Output of a DFT surrogate (not simulated directly)

formula	space group	system	method	average surface stress (f_xx + f_yy)/2 (positive in tension) [N/m]
ZnBaSnF6	P-31c	(10-12) face	ML-r2SCAN+U	0.23
FeCuZn4	C2/m	(110) surface	ML-r2SCAN	2.11